Crystal, Theory, Remark, Result
Al0.1875Ga0.8125P0.5Sb0.5/AlAs0.3125P0.6875 on GaAs(001), ML-HSE06 + spin-orbit coupling, this method failed a lab check, barrier height for holes going from Al0.1875Ga0.8125P0.5Sb0.5 to AlAs0.3125P0.6875 1.1 eV
two-layer CdTe, ML-r2SCAN+rVV10, this method failed a lab check, separation energy per unit area 0.27 J m-2
ReB2(10−10)/Sb(0001) interface, ML-r2SCAN+rVV10, this method failed a lab check, interface separation energy 1.7 J m-2
P2_1/m ZrSe3(001)/R-3 CaSnO3(01-12) heterointerface, ML-r2SCAN+rVV10 with HSE06 band edges, -, barrier height for holes going from ZrSe3 to CaSnO3 1.1 eV